Estimates for ideal, clean interfaces

bcc Mo(110) on orthorhombic Si₂N₂O(010) | ML-r2SCAN+rVV10 (remark: this method failed a lab check: work of separation) | work of separation (WoS): 2.69 J/m2
hexagonal TaS₂(0001) on tetragonal Ba₂CaWO₆(101) | ML-r2SCAN+rVV10 (remark: this method failed a lab check: work of separation) | work of separation (WoS): 0.71 J/m2
hcp Os(0001) on orthorhombic ZrGe₂(001) | ML-r2SCAN+rVV10 | work of separation (WoS): 3.44 J/m2
pyrite-type PdSb₂(111) on cubic Ir(111) | ML-r2SCAN+rVV10 | work of separation (WoS): 2.97 J/m2
body-centered tetragonal In(101) on cubic Ge(110) | ML-r2SCAN+rVV10 (remark: this method failed a lab check: work of separation) | work of separation (WoS): 1.36 J/m2
cubic ScPt₃(100) on orthorhombic Ag₃Sn(100) | ML-r2SCAN+rVV10 | work of separation (WoS): 2.94 J/m2
orthorhombic SrRuO₃(100) on cubic BaNbO₃(110) | ML-r2SCAN+rVV10 | work of separation (WoS): 3.96 J/m2
hexagonal Ti(10-11) on 4H SiC(10-10) | ML-r2SCAN+rVV10 (remark: this method failed a lab check: work of separation) | work of separation (WoS): 4.87 J/m2
tetragonal GeO₂(110) on orthorhombic BaSiO₃(001) | ML-r2SCAN+rVV10 | work of separation (WoS): 0.74 J/m2
orthorhombic Sn₂S₃(001) on orthorhombic PbCl₂(001) | ML-r2SCAN+rVV10 | work of separation (WoS): 0.25 J/m2
tetragonal TiAl(110) on tetragonal Ti₄O₅(100) | ML-r2SCAN+rVV10 | work of separation (WoS): 2.43 J/m2
hexagonal MnSb(10-10) on cubic ZrRh₃(110) | ML-r2SCAN+rVV10 | work of separation (WoS): 3.41 J/m2